Estimates for ideal, clean interfaces

At the estimated r²SCAN+rVV10 level, Fd-3m LaMg2(110) on Fd-3m ZnGa2O4(110) (remark: this method failed a lab check: work of separation) shows a work of separation W<sub>sep</sub> of 3.32 J m-2.